Within ML-r2SCAN, Sr2IrTaO6 (Fm-3m) is found to have a hole effective mass of 1.7 m0.
Within ML-r2SCAN+rVV10, the interface between titanium(0001) and thorium dioxide (111) (fluorite structure) (remark: this method failed a lab check) is found to have an interfacial work of separation of 1.9 J m⁻².
Within ML-r2SCAN, Mg3H5F (P2/m) is found to have a predicted bandgap of 4.2 eV.
Within ML-r2SCAN+rVV10, a-Hf0.5Sr0.18Al0.19Ba0.13Ox (remark: a learned potential made the glass) is found to have an E of 95 GPa.